Estimated by a model fitted to DFT

formula & space group & system & method & result \\
\hline
β-Ga2O3 & C2/m & Cl on O's site next to interstitial F & ML-predicted HSE06 & binding energy of the complex (Fermi level in the middle of the gap, positive means attraction) 0.88 eV \\
ceria (CeO2) & - & nearest-neighbor O(i)–Nb(Ce) pair & ML-HSE06 & binding energy of the complex (neutral defects, positive means attraction) 1.25 eV \\